# Predictions of a model fitted to DFT for possibly hypothetical materials

With ML-r2SCAN+rVV10, we obtain for MgTiCl6 (#162) a Young's modulus of 24.7 GPa.